Machine-learning estimates, not calculations

According to estimated hybrid DFT (HSE06), Si on Ga's site next to interstitial Cr in wurtzite GaN [P63mc] has a complex binding energy (energy released on pairing) for Si_Ga⁺¹ + Cr_i⁺² ⇌ (Si_Ga-Cr_i)⁺³ of -0.96 eV.
According to ML-estimated hybrid DFT (HSE06), the lithium-gallium pair (Li_Si–Ga_Si) in low quartz (O2Si) (remark: shallow levels aren't counted) has a (0/+1) charge transition level above the VBM of 1.24 eV.
At the ML-predicted hybrid DFT (HSE06) level, the magnesium-carbon pair (Mg_Si–C_Zr) in zircon (O4SiZr) (remark: shallow levels aren't counted) shows a (+2/+3) charge transition level above the VBM of 0 eV.
According to estimated hybrid DFT (HSE06), As on N's site next to La on Al's site in wurtzite AlN [P63mc] (remark: shallow levels aren't counted) has a (0/+1) charge transition level above the VBM of 1.68 eV.
At the estimated hybrid DFT (HSE06) level, Ga on B's site next to Nb on B's site in h-BN [P63/mmc] shows a complex binding energy (energy released on pairing) for p-type limit, EF = Ev of 0.36 eV.
According to ML-predicted hybrid DFT (HSE06), the titanium-boron pair (Ti_In–B_In) in GaInO4Zn [P2/m] (ordered arrangement of the alloy atoms) has a complex binding energy (energy released on pairing) for n-type limit, EF = Ec of 0.16 eV.
At the ML-estimated DFT (r2SCAN) level, vacancy-mediated selenium diffusion on the oxygen sublattice in hexagonal La2O3 [P-3m1] (q = +2) shows a migration barrier of 1.9 eV.
At the estimated hybrid DFT (HSE06) level, the germanium-aluminum pair (Ge_Si–Al_C) in β-CSi (remark: shallow levels aren't counted) shows a (+1/+2) charge transition level below the CBM of 1.84 eV.
According to ML-predicted hybrid DFT (HSE06), the selenium-indium pair (Se_P–In_Ga) in zinc-blende GaP [F-43m] has a complex binding energy (energy released on pairing) for In_Ga⁰ + Se_P⁺¹ ⇌ (In_Ga-Se_P)⁺¹ of 0.03 eV.
At the ML-estimated hybrid DFT (HSE06) level, the tin-aluminum pair (Sn_Sc–Al_Sc) in cubic O3Sc2 shows a complex binding energy (energy released on pairing) for Al_Sc⁺¹ + Sn_Sc⁺¹ ⇌ (Al_Sc-Sn_Sc)⁺² of -0.11 eV.
According to estimated hybrid DFT (HSE06), the sodium-tungsten pair (Na_i–W_Zr) in monoclinic O2Zr has a complex binding energy (energy released on pairing) for n-type limit, EF = Ec of 0.54 eV.
At the ML-predicted hybrid DFT (HSE06) level, the vacancy-gallium pair (V_O–Ga_Si) in N2OSi2 [Cmc21] shows a complex binding energy (energy released on pairing) for p-type limit, EF = Ev of 1.64 eV.